Surrogate-model predictions

wurtzite GaN (P63mc), nearest-neighbor pair of a Zr_Ga substitution and arsenic in place of one nitrogen atom
functional: ML-estimated HSE06
neutral binding energy: -0.14 eV

wurtzite ZnO, interstitial N beside interstitial Cu
functional: ML-HSE06
energy gain upon Cu_i(+1) + N_i(+1) → Cu_i–N_i(+2): 0.32 eV

α-quartz SiO2, nearest-neighbor pair of N in place of one O atom and Ca at a Si site
functional: ML-HSE06
binding energy of the complex formed via Ca_Si(0) + N_O(+1) → Ca_Si–N_O(+1): 3.72 eV

diamond cubic Si, S on Si's site next to interstitial Li
functional: ML-predicted HSE06
binding energy of the pair in charge state 0: 0.78 eV

4H-SiC, Al_C substitutional defect directly beside H at an interstitial site
functional: surrogate HSE06
binding energy of the +1 complex: 1.11 eV

cubic diamond (C), Al at a C site next to Sr at a C site
functional: ML-HSE06
binding energy for E_F pinned at the valence band's top: 4.43 eV

m-HfO2, manganese on the hafnium site paired with zirconium replacing a hafnium atom
functional: ML-estimated HSE06
binding energy for all-neutral constituents: 0.01 eV

α-Al2O3, substitutional Sn on the Al site adjacent to F substituting for O
functional: surrogate HSE06
binding energy (positive if they attract) (F_O(-1) + Sn_Al(-1) → F_O–Sn_Al(-2)): 1.99 eV